Surrogate-model predictions for materials that may not exist (not calculations).

[ML-r2SCAN] YScAu₄Zn₂ (space group R3̄m): ρ = 11.8 g/cm3